Estimates for ideal, clean interfaces

At the ML-estimated r2SCAN+rVV10 level, a hexagonal Cd (0001)/orthorhombic VB (111) junction shows a work of separation of 1.89 J/m².
At the ML-estimated r2SCAN+rVV10 level, a monoclinic Ir4Si5 (001)/cubic Fe3O4 (100) junction shows a work of separation of 2.23 J/m².
At the ML-estimated r2SCAN+rVV10 level, an orthorhombic IrGe (011)/tetragonal BaWO4 (101) junction (remark: this method failed a lab check: work of separation) shows a work of separation of 0.63 J/m².
At the ML-estimated r2SCAN+rVV10 level, a cubic Cu3Au (100)/trigonal CaMg2As2 (0001) junction (remark: this method failed a lab check: work of separation) shows a work of separation of 1.64 J/m².
According to ML-estimated r2SCAN+rVV10, a tetragonal W2B (101)/orthorhombic YCrO3 (001) junction (remark: this method failed a lab check: work of separation) has a work of separation of 2.95 J/m².
According to ML-estimated r2SCAN+rVV10, Fm-3m YP(100) on Fd-3m MgAl2O4(100) (remark: this method failed a lab check: work of separation) has a work of separation of 1.88 J/m².
At the ML-estimated r2SCAN+rVV10 level, Pm-3n Nb3Te(100) on P21/m ZrSe3(001) (remark: this method failed a lab check: work of separation) shows a work of separation of 2.23 J/m².
According to ML-estimated r2SCAN+rVV10, AgMg(110) on WO3(−101) (monoclinic tungsten trioxide structure) (remark: this method failed a lab check: a work of adhesion's change between two substrates) has a work of separation of 1.28 J/m².
According to ML-estimated r2SCAN+rVV10, a cubic PdSb2 (110)/rhombohedral BiAlO3 (11-20) junction (remark: this method failed a lab check: work of separation) has a work of separation of 1.05 J/m².
At the ML-estimated r2SCAN+rVV10 level, the ZrSi (111)–TiAl (101) interface (remark: this method has passed no lab check, and failed one on pairs that react) shows a work of separation of 2.78 J/m².
According to ML-estimated r2SCAN+rVV10, the LiAlO2 (100)–Bi (0001) interface (remark: this method failed a lab check: a work of adhesion's change between two substrates) has a work of separation of 0.26 J/m².
According to ML-estimated r2SCAN+rVV10, a cubic MgPd (100)/tetragonal ZrAl3 (001) junction has a work of separation of 3.84 J/m².
At the ML-estimated r2SCAN+rVV10 level, I4/mmm Li2CN2(101) on C2/c Ta2O5(100) shows a work of separation of 0.96 J/m².
According to ML-estimated r2SCAN+rVV10, a hexagonal Nb3S4 (10-10)/cubic Mo3Si (110) junction has a work of separation of 2.62 J/m².
According to ML-estimated r2SCAN+rVV10, a cubic GaSb (110)/cubic YNiSb (110) junction has a work of separation of 1.88 J/m².
According to ML-estimated r2SCAN+rVV10, an orthorhombic TaB (010)/orthorhombic Ba2ZnBi2 (010) junction (remark: this method failed a lab check: work of separation) has a work of separation of 1.73 J/m².
At the ML-estimated r2SCAN+rVV10 level, a cubic Li (110)/tetragonal Zr2Si (001) junction shows a work of separation of 1.89 J/m².
At the ML-estimated r2SCAN+rVV10 level, a monoclinic TaSe3 (001)/tetragonal Mo3B2 (201) junction shows a work of separation of 1.79 J/m².
At the ML-estimated r2SCAN+rVV10 level, a cubic Fe (110)/orthorhombic BiCuS2 (001) junction (remark: this method failed a lab check: work of separation) shows a work of separation of 2.21 J/m².
At the ML-estimated r2SCAN+rVV10 level, the zinc blende-structured SiC (110)–CuPd (110) interface (remark: this method failed its lab check) shows a work of separation of 3.25 J/m².
At the ML-estimated r2SCAN+rVV10 level, a tetragonal In (110)/tetragonal Ga2Te5 (100) junction (remark: this method failed a lab check: work of separation) shows a work of separation of 0.4 J/m².
According to ML-estimated r2SCAN+rVV10, a monoclinic ZrS3 (001)/tetragonal InGaAs2 (100) [zincblende (110)] junction has a work of separation of 0.26 J/m².
At the ML-estimated r2SCAN+rVV10 level, a trigonal Ta2C (01-11)/cubic LaRh2 (111) junction shows a work of separation of 2.98 J/m².
According to ML-estimated r2SCAN+rVV10, I4/mmm TiAl3(101) on P-3m1 CaI2(0001) (remark: this method failed a lab check: work of separation) has a work of separation of 0.32 J/m².
At the ML-estimated r2SCAN+rVV10 level, I-4 Ni3P(110) on P63/mmc Ti2GaN(0001) shows a work of separation of 4.65 J/m².
According to ML-estimated r2SCAN+rVV10, a cubic YbIn (111)/cubic Si (100) junction (remark: this method failed a lab check: work of separation) has a work of separation of 2.2 J/m².
According to ML-estimated r2SCAN+rVV10, the OsO2 (101)–Pb (111) interface (remark: this method has passed no lab check, and failed one on pairs that react) has a work of separation of 1.11 J/m².
According to ML-estimated r2SCAN+rVV10, a tetragonal Cu2ZnSnSe4 (001)/orthorhombic BaTiO3 (100) junction has a work of separation of 1.13 J/m².
At the ML-estimated r2SCAN+rVV10 level, a tetragonal CoPt (100)/orthorhombic CaTiO3 (100) junction (remark: this method failed a lab check: work of separation) shows a work of separation of 1.75 J/m².
According to ML-estimated r2SCAN+rVV10, P63/mmc Tl(10-10) on Pnma SrSnO3(010) (remark: this method failed a lab check: work of separation) has a work of separation of 0.93 J/m².
According to ML-estimated r2SCAN+rVV10, an orthorhombic GeSe (100)/rhombohedral CuAlO2 (01-12) junction has a work of separation of 0.53 J/m².
According to ML-estimated r2SCAN+rVV10, a cubic PrMg (100)/tetragonal BaSrTi2O6 (100) [perovskite (110)] junction (remark: this method failed a lab check: work of separation) has a work of separation of 2.01 J/m².